The following values are all machine-learning estimates of the named functional's results, rather than calculations or measurements. Some random noise has been added.

The estimated DFT-HSE06 number for the stepwise interstitial binding energy of interstitial cobalt held at a dopant-vacancy complex of composition Te4V in diamond-cubic Ge (Fd-3m) (remark: all defects neutral) is 1.7 eV.
Within estimated DFT-HSE06, the Eb (neutral defects, positive means attraction) for a pair made of substitutional In and C at an interstitial site in Si-I comes to 1.0 eV.
For the incremental binding energy (separate cluster and interstitial minus the combined complex, all neutral) for platinum at an interstitial site bound to a vacant site bordered by four C in substitutional positions in elemental silicon, the estimated DFT-HSE06 value is 1.12 eV.
For the complex binding energy (energy released on pairing) for neutral pair from neutral constituents for Ga at a substitutional site adjacent to O at an interstitial site in α-germanium, the estimated DFT-HSE06 value is about 0.9 eV.
The value we adopt for the estimated DFT-HSE06 pair binding energy (neutral pair from neutral constituents, energy cost of separating the pair) of a chromium–niobium defect pair (Cr<sub>i</sub>–Nb<sub>i</sub>) in zinc blende Si<sub>0.5</sub>Ge<sub>0.5</sub> (F-43m, ordered alloy) is 0.54 eV.
If estimated DFT-HSE06 is used for Zr on Ge's site next to interstitial S in zinc-blende SiGe (F-43m, an ordered alloy), the resulting association energy (neutral defects, positive means attraction) is 2.4 eV.
The estimated DFT-HSE06 functional places the binding energy (positive if they attract) (between neutral defects) for a defect pair of a substitutional magnesium impurity and a substitutional beryllium impurity (Mg$_{\mathrm{Si}}$–Be$_{\mathrm{Si}}$) in silicon at 1.6 eV.
With the estimated DFT-HSE06 functional, the binding energy (positive if they attract) (between neutral defects) for Li_i-Li_i in zinc-blende SiGe (an ordered alloy) works out to 0.9 eV.
Estimated DFT-HSE06 binding energy (positive if they attract) (between neutral defects) for interstitial F next to interstitial N in diamond-cubic Ge (Fd-3m): 2.30 eV.
Next is one carbon atom in an interstitial position attached to a dopant-vacancy complex of composition SbV in diamond-cubic Ge (Fd-3m), where estimated DFT-HSE06 puts the attachment energy (one extra neutral interstitial joining a neutral cluster, positive if bound) at about 4.04 eV.
